Estimated by a model fitted to DFT

| compound | theory | remark | work of separation [J/m^2] |
|---|---|---|---|
| orthorhombic CaAg(001)/fcc Pd(111) | ML-estimated r²SCAN+rVV10 | - | 3.2 |
| orthorhombic Ru₅Si₃(110)/cubic Mg₂Sn(110) | ML-estimated r²SCAN+rVV10 | this method failed a lab check: work of separation | 2.7 |
| hexagonal Hf(101̄1)/tetragonal PdHg(101) | ML-estimated r²SCAN+rVV10 | - | 3.3 |
| interface between Ca(111) and MgAl₂O₄(001) | ML-estimated r²SCAN+rVV10 | this method failed a lab check: a work of adhesion's change between two substrates | 0.6 |
| hexagonal MnTe(0001)/rhombohedral KErS₂(101̄1) | ML-estimated r²SCAN+rVV10 | - | 0.6 |
| trigonal Co₂AlSi₂(0001)/hexagonal BN(0001) | ML-estimated r²SCAN+rVV10 | this method failed a lab check: work of separation | 0.4 |
| hexagonal Pd₂Si(112̄1)/monoclinic TaSb₂(101̄) | ML-estimated r²SCAN+rVV10 | - | 1.6 |